Surrogate-model predictions

Formula & Case & Method & Migration barrier [eV] \\
\hline
bixbyite Y2O3 & Al_i migration, charge state -1 & ML-estimated r²SCAN & 1.31 \\
4H-SiC & diffusion of the Ru_Si-Va_Si complex, charge state +2 & ML-predicted HSE & 6.01 \\